Y10Mo4Se3O17 (P-1); ML-DD-RSH-CAM with spin-orbit coupling; predicted bandgap energy: 2.0 eV
monoclinic C₆H₅NS₄ (#14); ML-r²SCAN+rVV10; effective mass of holes: 5 mₑ
I4/mmm TiAl3(112) on Fm-3m BaS(100); ML-r²SCAN+rVV10 with HSE06 band edges (remark: this method failed a lab check); n-type SBH: 0.4 eV
monoclinic hafnium tritelluride (101̄) on a trigonal BaMg₂As₂(0001) substrate; ML-r²SCAN+rVV10 with HSE06 band edges (remark: this method failed a lab check); n-type SBH: 1.3 eV
SiGe (Ge fraction 0.65625)/SiGe (Ge fraction 0.9375), strained to Si₀.₅Ge₀.₅ (001); ML-HSE06+SOC (remark: this method failed a lab check); Ec(Si₀.₀₆₂₅Ge₀.₉₃₇₅) - Ec(Si₀.₃₄₃₇₅Ge₀.₆₅₆₂₅): 0.1 eV
monoclinic ordered K₀.₅Rb₀.₅NbP₂O₈ (#12); ML-r2SCAN (remark: without LO-TO splitting); highest-frequency Γ mode without LO–TO splitting: 1277 cm-1
amorphous Mg79Ge21 oxide; ML-r2SCAN (remark: a learned potential made the glass); static dielectric constant: 10
rhombohedral Na₂InRh₃S (#166); ML-r2SCAN; room-temperature resistivity: 45 μΩ·cm